Surrogate-model predictions

[surrogate HSE06] germanium-I, Nb_Ge-V_Ge pair: binding energy (positive if they attract) (Nb_Ge(+1) + v_Ge(-4) → Nb_Ge–v_Ge(-3)) = 2.01 eV
[estimated HSE06] rutile TiO2 (P42/mnm), Ge on Ti's site next to N on O's site: binding energy (positive if they attract) (Ge_Ti(0) + N_O(+4) → Ge_Ti–N_O(+4)) = 0.29 eV
[estimated HSE06] Cu2O (Pn-3m), Hf on Cu's site next to N on O's site: binding energy (positive if they attract) (between neutral defects) = 2.05 eV
[ML-predicted HSE06] c-silicon, As_Si-Ge_Si pair: binding energy (positive if they attract) (As_Si(+1) + Ge_Si(0) → As_Si–Ge_Si(+1)) = -0.01 eV
[ML-estimated HSE06] alpha-quartz SiO2 (P3221), C on O's site next to P on O's site: binding energy (positive if they attract) (C_O(0) + P_O(+1) → C_O–P_O(+1)) = 3.65 eV
[ML-predicted HSE06] 4H-SiC (P63mc), Li on Si's site next to Sc on Si's site: binding energy (positive if they attract) (Li_Si(-3) + Sc_Si(-1) → Li_Si–Sc_Si(-4)) = -1.33 eV
[estimated HSE06] zinc-blende InP (F-43m), O on P's site next to Si on P's site: binding energy (positive if they attract) (O_P(+1) + Si_P(-1) → O_P–Si_P(0)) = 0.42 eV
[surrogate HSE06] alpha-tin monoxide (P4/nmm, #129), Mo_Sn-V_O pair: binding energy (positive if they attract) (Mo_Sn(+1) + v_O(0) → Mo_Sn–v_O(+1)) = 0.29 eV
[surrogate HSE06] monoclinic ZrO2 (P21/c), Ag on Zr's site next to interstitial F: binding energy (positive if they attract) (between neutral defects) = 1.37 eV
[ML-predicted HSE06] bromellite (beryllium oxide), Si_Be-F_i pair: binding energy (positive if they attract) (Si_Be(0) + F_i(-1) → Si_Be–F_i(-1)) = 1.23 eV
[ML-estimated HSE06] HZO (Pc, #7), Ge_Hf-V_Hf pair, alloy with ordered site occupancy: binding energy (positive if they attract) (Ge_Hf(-2) + v_Hf(-4) → Ge_Hf–v_Hf(-6)) = -0.68 eV
[ML-HSE06] bixbyite indium oxide (Ia-3, #206), Be_In-Na_In pair: binding energy (positive if they attract) (Fermi level at the conduction band's bottom) = -0.51 eV
[ML-predicted HSE06] IGZO (P2/m, #10), Ga_In-P_In pair, alloy with ordered site occupancy: binding energy (positive if they attract) (Fermi level at mid-gap) = 0.17 eV
[estimated HSE06] monoclinic gallium oxide, Cl_O-Se_O pair: binding energy (positive if they attract) (Cl_O(+1) + Se_O(+4) → Cl_O–Se_O(+5)) = -0.84 eV
[estimated HSE06] B4 zinc oxide, Cu_Zn-F_i pair: binding energy (positive if they attract) (Cu_Zn(0) + F_i(-1) → Cu_Zn–F_i(-1)) = 0.2 eV
[surrogate HSE06] w-aluminum nitride, Se_N-H_i pair: binding energy (positive if they attract) (Se_N(+1) + H_i(+1) → Se_N–H_i(+2)) = -0.34 eV
[ML-HSE06] zircon-type hafnium silicate, As_O-Zr_Hf pair: binding energy (positive if they attract) (As_O(-1) + Zr_Hf(-1) → As_O–Zr_Hf(-2)) = -0.1 eV
[estimated HSE06] zinc-blende gallium antimonide, As_Sb-Ca_Ga pair: binding energy (positive if they attract) (between neutral defects) = 0.34 eV
[surrogate HSE06] ZB gallium arsenide, Ta_Ga-Ti_Ga pair: binding energy (positive if they attract) (between neutral defects) = 0.2 eV
[ML-predicted HSE06] disilicon dinitride oxide (Cmc21, #36), Y_Si-V_O pair: binding energy (positive if they attract) (Y_Si(-1) + v_O(0) → Y_Si–v_O(-1)) = 1.2 eV
[ML-HSE06] hexagonal lanthanum oxide (P-3m1, #164), S_O-V_La pair: binding energy (positive if they attract) (between neutral defects) = 4.33 eV
[estimated HSE06] CaF2 (Fm-3m), La on Ca's site next to S on F's site: binding energy (positive if they attract) (Fermi level at the conduction band's bottom) = 0.55 eV
[ML-predicted HSE06] cubic boron nitride, Ga_B-N_B pair: binding energy (positive if they attract) (Fermi level at the conduction band's bottom) = 1.3 eV
[ML-estimated HSE06] hexagonal gallium nitride, Mo_Ga-Y_Ga pair: binding energy (positive if they attract) (Mo_Ga(+3) + Y_Ga(0) → Mo_Ga–Y_Ga(+3)) = 0.08 eV
[ML-predicted HSE06] β-silicon nitride, Al_Si-Zn_Si pair: binding energy (positive if they attract) (Al_Si(0) + Zn_Si(0) → Al_Si–Zn_Si(0)) = 0.38 eV
[surrogate HSE06] monoclinic HfO2 (P21/c), Te on O's site next to interstitial Cu: binding energy (positive if they attract) (Fermi level at the conduction band's bottom) = 0.71 eV
[estimated HSE06] MgO (Fm-3m), interstitial H next to interstitial H: binding energy (positive if they attract) (Fermi level at the valence band's top) = -0.08 eV
[surrogate HSE06] rhombohedral LaAlO3 (R-3c), Mg on Al's site next to Y on Al's site: binding energy (positive if they attract) (Mg_Al(-1) + Y_Al(0) → Mg_Al–Y_Al(-1)) = 0.04 eV
[estimated HSE06] theta-alumina, Ag_Al-B_Al pair: binding energy (positive if they attract) (Ag_Al(-1) + B_Al(0) → Ag_Al–B_Al(-1)) = 0.6 eV
[estimated HSE06] CuAu-I ordered InGaAs2 (P-4m2), Al on In's site next to interstitial Be, an ordered alloy: binding energy (positive if they attract) (between neutral defects) = -0.02 eV
[surrogate HSE06] rutile tin dioxide (P42/mnm, #136), Hf_Sn-Zn_Sn pair: binding energy (positive if they attract) (Hf_Sn(0) + Zn_Sn(0) → Hf_Sn–Zn_Sn(0)) = 0.52 eV
[ML-estimated HSE06] C (Fd-3m), Mg on C's site next to Sb on C's site: binding energy (positive if they attract) (Mg_C(-1) + Sb_C(+1) → Mg_C–Sb_C(0)) = 3.25 eV